Estimates, from a fitted model

For each compound: ML-estimated total thermal conductivity [W/m·K]; ML-estimated melting point [kelvins]; ML-estimated Debye temperature θ_D [kelvin]; ML-estimated volume per atom [Å³]
Al0.96B0.04N: 30.6 2460 960 10.3
Ba21Ge6Sb2: 0.365 1107 140 41
Ag2Re: 42.6 1511 280 16.3
Zn0.79Mn0.21O: 10.7 1883 400 12.3
Ca2PFe2Cl7: 1.19 831 250 24
Dy2O7Zr2: 1.94 2547 520 13.1
Ag3C7IN3O2F2: 0.86 547 150 16.6
I4Re: 1.00 686 110 37
Pb0.89Sn0.11S: 1.02 1186 200 26
Sc1.25Yb0.75Si2O7: 5.1 2151 580 11.9
Zr1.03Se1.2Te0.8 (P-3m1, no. 164): 3.22 1623 200 27
Ag0.97Na0.03BiSeO: 0.57 1144 210 19.1
Tm2SO6 (C2/c, no. 15): 3.34 1746 400 11.6
C0.7N0.3: 30.6 767 420 12.1
LaCd2P2: 3.54 1390 280 24
FeCu3S4: 6.9 1111 290 17.9
NaRb2I3: 0.88 803 120 44
LiLa2PO6: 3.24 1867 450 11.9
MgLiO: 34.9 1448 660 10.9
Sc0.03Al0.97N (P63mc, no. 186): 39.0 2629 930 10.6
GaYS3 (Pnma, no. 62): 2.00 1387 300 22
Au2EuAs2: 9.0 1220 170 21
Nd5As5Se3S2: 1.83 1807 290 23
Ba2.97Sr0.03Yb4O9: 2.41 2364 340 16.0
Hf3As4: 3.79 2091 290 19.2
Ir2Ba3O7: 2.26 1730 300 15.3
SrClPbBiSe3 (P4/nmm, no. 129): 0.60 1123 180 29
Na0.96In1.7Ge0.3O4: 3.31 1619 400 12.6
PtSnCa (Pnma, no. 62): 20.9 1580 220 22
Rb3SF9: 0.72 548 180 17.2
Cd2Ge: 12.1 711 230 23
BiAg9S6 (I4/mcm, no. 140): 0.210 987 160 20